Machine-learning estimates, not calculations

Q: What does ML-predicted HSE06 give for a complex of Si on the O sublattice and interstitial Cr at nearest-neighbour separation in monoclinic HfO2?
A: The fixed-charge binding energy (q = +8) is -1.61 eV.

Task: estimate the surrogate HSE06 result for a single Lu atom replacing Si adjacent to a single Zr atom replacing Si in 4H-SiC (P63mc).
Answer: binding energy associated with Lu_Si(-1) + Zr_Si(0) → Lu_Si–Zr_Si(-1) 0.03 eV